Surrogate-model predictions

compound; space group; case; functional; remark; result
wurtzite AlN; P63mc; Hf on Al's site next to interstitial Fe; ML-estimated HSE06; -; E_bind (positive = bound) for Hf_Al⁺¹ + Fe_i⁺¹ ⇌ (Hf_Al-Fe_i)⁺² -0.39 eV
α-quartz SiO2; P3221; interstitial H next to interstitial K; ML-estimated HSE06; shallow levels aren't counted; (+2/0) thermodynamic transition level above the valence band edge 3.71 eV
IGZO; P2/m; La_In-Li_In, alloy with ordered site occupancy; ML-predicted HSE06; -; E_bind (positive = bound) for La_In⁰ + Li_In⁰ ⇌ (La_In-Li_In)⁰ 0.59 eV
monoclinic hafnium dioxide; -; complex of a Nb dopant on a Hf site and a vanadium interstitial; ML-predicted HSE06; shallow levels aren't counted; (-2/-3) thermodynamic transition level above the valence band edge 5.64 eV
zinc-blende ZnSe; F-43m; N on Se's site next to S on Se's site; ML-estimated HSE06; -; E_bind (positive = bound) for neutral defects 0.09 eV
bixbyite indium sesquioxide; Ia-3; S_O-S_O; ML-estimated HSE06; shallow levels aren't counted; (+6/+4) thermodynamic transition level above the valence band edge 0.43 eV
silicon; -; Cl_i-Li_i; estimated HSE06; -; E_bind (positive = bound) for Cl_i⁰ + Li_i⁺¹ ⇌ (Cl_i-Li_i)⁺¹ 0.36 eV
h-boron nitride; -; La_B-Zr_B; estimated HSE06; shallow levels aren't counted; (0/-1) thermodynamic transition level above the valence band edge 4.31 eV